Formula & Space group & System & Theory & Remark & Result \\
\hline
BeMoTc₂ & Fm-3m & - & ML-r2SCAN meta-GGA & - & predicted band gap 0.00 eV \\
Sc₂Se₃ & Fddd & substitutional Te on the Se site (Te_Se), in the growth regime where the defect forms most readily & ML-r2SCAN with HSE06 band edges & further charges may be stable & formation energy with Fermi level in mid gap 0.29 eV \\